# Estimates from a network trained on simulations for possibly hypothetical materials

an ML model of the study of adsorption in HSE06+D4 (starting from r2SCAN+rVV10's structures) run on HgRh4Sc3(0001) (R-3m, #166) finished: E_ads of CO (HSE06+D4) = -2.38 eV
ML-r2SCAN+rVV10 run on In4Cd2Sr5KP9 (P212121, #19), at 300 K finished: isotopically pure lattice thermal conductivity = 1.55 W/(m K)
ML-HSE run on NdTlP2O7(010) (P21/c, #14), from the bulk band edges (remark: 4f levels left out) finished: IP = 7.56 eV
ML-RPBE run on AlBiO3(010) (Cmc21, #36) finished: energy of adsorption of NH2 (GGA-RPBE) = 1.26 eV
ML-r²SCAN run on MgCdTeS (P1), (010) surface finished: *CH3 adsorption energy ΔE from r2SCAN = 1.58 eV
ML-r2SCAN+rVV10 run on amorphous Te76Ag22Al2 oxide (remark: a learned potential made the glass) finished: ΔE_f = -1.04 eV per atom
ML-r2SCAN with HSE06 band edges run on Ga2MgS4 (Fd-3m, #227), Mg-site vacancy, in the growth that favours it most (remark: further charges may be stable) finished: defect formation enthalpy with the Fermi energy at midgap = 1.42 eV
ML-HSE06 + SOC run on interface of AlGaAs (12.5% Al) with SiGe (81.25% Ge), strained to Ge (110) (remark: this method failed a lab check) finished: E_v(Al0.125Ga0.875As) - E_v(Si0.1875Ge0.8125) = -0.54 eV
ML-r2SCAN+rVV10 run on C13H11NO5(012) (P-1, #2) finished: IP = 5.81 eV
ML-r2SCAN+rVV10 run on rock salt-type TaN(001)–Os(0001) interface (remark: this method failed a lab check) finished: ideal work of separation = 4.25 J/m^2
ML-r²SCAN run on fcc Ag, dilute Fe impurity finished: solution energy E_sol (elemental solute reference) = 1.23 eV
ML-r²SCAN run on Ir2Zn2Se3O12 (C2/c, #15), at 300 K finished: isotopically pure lattice thermal conductivity = 3.5 W/(m K)
ML-r²SCAN run on Si(100)–VB interface finished: areal energy density of the interface = 2.11 J/m^2
ML-r2SCAN+rVV10 with HSE06 band edges run on R-3m Sb2Te3(0001) on F-43m InSb(110) finished: E_v(Sb2Te3) - E_v(InSb) = -0.21 eV
ML-optB86b-vdW run on ordered Rb8Sr0.875Ca0.125Br (Cmcm, #63) finished: predicted band gap E_g = 0.00 eV
ML-r²SCAN run on Ta8Ti(103) (I4/mmm, #139) finished: electron work function = 4.06 eV
ML-HSE06 + SOC run on interface of In0.6875Ga0.3125As0.5625Sb0.4375 with ZnCdTe (93.75% Zn), strained to GaSb (001) (remark: this method failed a lab check) finished: E_c(Zn0.9375Cd0.0625Te) - E_c(In0.6875Ga0.3125As0.5625Sb0.4375) = 1.23 eV
ML-HSE run on melt-quenched amorphous silicon strontium yttrium oxynitride (Si0.82Sr0.12Y0.06O1.715N0.09) (remark: a learned potential made the glass) finished: predicted E_g including tail states = 5.06 eV
ML-r²SCAN run on RbBi2AsPbO7 (Imm2, #44) finished: conduction-band effective mass = 0.75 mₑ
ML-GGA-PBEsol run on In8Zn4Eu (P-62m, #189) finished: resistivity ρ at 300 K = 29.0 μΩ-cm
ML-r2SCAN+rVV10 run on MoSi2(110)–1L GeS interface finished: rigid work of separation = 1.44 J/m^2
ML-r2SCAN+rVV10 run on NbAgKCsS4 (I-4, #82) finished: predicted band gap E_g = 1.97 eV
ML-r²SCAN run on ordered Hf0.5Zr0.5Tc3C2S2 (P1, #1) finished: shear modulus G = 84 GPa
ML-r2SCAN+U run on Hf6Zr9N10O15 (Cm) finished: hole effective mass = 1.95 mₑ
ML-r²SCAN run on NiGe on BeTe(001) finished: areal energy density of the interface = 1.31 J/m^2
ML-r2SCAN+rVV10 run on TiTl2O3(100) (P21, #4) finished: surface energy per unit area = 0.34 J/m^2
ML-HSE06 + SOC run on interface of InAlP (12.5% In) with GaAsP (68.75% P), strained to GaP (001) (remark: this method failed a lab check) finished: E_c(GaAs0.3125P0.6875) - E_c(In0.125Al0.875P) = 0.54 eV
ML-r²SCAN run on Tl2Ti12CN6O3 (P-1, #2) finished: resistivity ρ at 300 K = 76 μΩ-cm
an ML model of a dielectric-dependent hybrid + SOC run on interface of β-(Al0.625Ga0.375)2O3 with β-(Al0.75Ga0.25)2O3, strained to β-Ga2O3 (001) (remark: this method failed a lab check) finished: E_v(β-Al1.25Ga0.75O3) - E_v(β-Al1.5Ga0.5O3) = 0.09 eV
ML-r2SCAN with HSE06 band edges run on USr3N4 (Cccm, #66), U-site vacancy (remark: further charges may be stable) finished: acceptor level (-/0) above E_v = 1.46 eV
ML-r2SCAN+rVV10 run on CaMnTe2 (Pnma), (101) surface finished: IP = 4.98 eV
ML-r²SCAN run on Cd2KIO6 (R3, #146) (remark: without LO-TO splitting) finished: maximum zone-center phonon frequency (no LO-TO splitting) = 696 1/cm